To the reader: each result here is what a machine-learned model estimates the named functional would give, not a calculation or measurement. Some random noise has been added.

Method: ML-HSE06; property: defect-pair binding energy; structure: a single Cr interstitial adjacent to substitutional Bi on the S site in ZnS (F-43m) (remark: all defects neutral); value: 3.5 eV.
Within the ML-r2SCAN approximation, the segregation energy (minimum dopant energy over interface sites minus its energy within the semiconductor) for the Fe_i defect at the interface that Si(110) forms with Hf4CuSi4 (remark: an idealized interface) takes the value -2.7 eV.
The relaxed work of adhesion obtained with ML-r2SCAN+rVV10 for the Rh(001)-on-ZrSiO4(101) (zircon structure) interface carrying 6.8 H atoms per square nanometre (remark: this method failed a lab check: a work of adhesion's change between two substrates) is 1.59 J/m2.
The entry for a single Ti interstitial where Ni2Si (Co2Si type) meets SiGe(001) (remark: an idealized interface) records the ML-r2SCAN bulk-to-interface transfer energy (dopant energy at the best interface site minus that in the semiconductor) as -2.0 eV.
System: one C atom in an interstitial position immediately neighbouring Nb on the B sublattice in zinc-blende BAs; functional: ML-HSE06; binding energy (energy released when two neutral defects form a neutral pair): about 2.1 eV.
ML-r2SCAN interfacial segregation energy for Li at an interstitial site sitting between the ZrPt3 film and the SiGe(110) surface (remark: an idealized interface): -1.1 eV.
ML-HSE06 predicts the binding energy (neutral pair relative to its separate neutral parts, positive if bound) for a pair of adjacent defects in Cu2O comprising the Al interstitial and the Ti interstitial to be 1.1 eV.
The relaxed film-substrate work of separation obtained with ML-r2SCAN+rVV10 for Cr(110)/CrB-type YSi(111) with B at a dose of 1.3e15 cm^-2 between film and substrate (remark: this method has passed no lab check, and failed one on pairs that react) is 2.80 J/m2.
